Surrogate-model predictions

crystal	functional	remark	work of separation (WoS) [J/m^2]
hexagonal TaS2(0001) on a hexagonal MnBi(10-10) substrate	surrogate r2SCAN+rVV10	-	0.6
monoclinic CuAl(11-2) on a cubic SnF3(110) substrate	surrogate r2SCAN+rVV10	this method failed a lab check: work of separation	1.98